# Learned estimates of DFT results for real and hypothetical materials (not calculations)

When Fd-3m LaPt2(110) on Fm-3m K2S(111) is calculated with ML-r²SCAN+rVV10 with HSE06 band edges (remark: this method failed a lab check), the n-type Schottky barrier height is 0.19 eV.